Machine-learning estimates, not calculations

According to surrogate r²SCAN+rVV10, RhTe(10-11)/ScSe(100) has an ideal work of separation of 1.83 J m⁻². According to surrogate r²SCAN+rVV10, AlB2-type YSi$_2$(10-10)/Ta$_3$N$_5$(001) (remark: this method failed a lab check: work of separation) has an ideal work of separation of 1.46 J m⁻². At the surrogate r²SCAN+rVV10 level, Pm-3m NdHg(111) on C2/m NbAs2(20-1) shows an ideal work of separation of 2.22 J m⁻². At the surrogate r²SCAN+rVV10 level, Fm-3m HfC(100) on P63mc ZnO(10-10) (remark: this method failed a lab check: work of separation) shows an ideal work of separation of 1.63 J m⁻².